# Neural-network predictions for real and hypothetical materials

ML-r²SCAN run on V7In (space group R-3m) finished: transverse sound velocity = 2.94 km s⁻¹